| Crystal | Space group | Case | Method | r2SCAN-calculated fluorine adsorption energy ΔE_F [eV] |
|---|---|---|---|---|
| V3Pd2C2 | R-3m | (0001) surface | ML-r2SCAN | 0.30 |